These calculated values have been blurred a little, so none is exact

wurtzite AlN, Li on Al's site next to Li on Al's site by approximate HSE06 (remark: the host may rearrange around Li_Al–Li_Al(0); Li_Al–Li_Al can rearrange into a lower defect) => transition level above valence band (0/-1) 1.84 eV
HfO2 (space group Pca21), C at an O site next to N in place of one O atom by approximate HSE06 => fixed-charge binding energy (q = -3) -0.33 eV
bixbyite In2O3 (space group Ia-3), Mg on In's site next to a vacancy of O by approximate HSE06 => binding energy of the complex formed via Mg_In(-1) + v_O(+2) → Mg_In–v_O(+1) 0.87 eV
monoclinic ZrO2 (space group P21/c), empty O lattice site paired with a vacancy left by a missing O atom at nearest-neighbour distance by approximate HSE06 => binding energy (positive if they attract) (v_O(0) + v_O(+1) → v_O–v_O(+1)) -0.25 eV
GaAs (space group F-43m), interstitial Pd atoms with charge 0, zinc-blende by approximate HSE06 => migration energy (in all three dimensions) 0.12 eV
α-Al2O3, Mg on Al's site next to interstitial H by approximate HSE06 => complex binding energy with E_F at the valence band's top 0.79 eV
diamond, complex of the Ge_C substitutional defect and O at a site normally held by C at nearest-neighbour separation by approximate HSE06 => thermodynamic +2/+1 level above the valence band 0.16 eV
β-Ga2O3, one C atom in place of a host O atom and one Ca atom in place of a host Ga atom side by side by approximate HSE06 => fixed-charge binding energy for C_O(+1) + Ca_Ga(-1) → C_O–Ca_Ga(0) 0.69 eV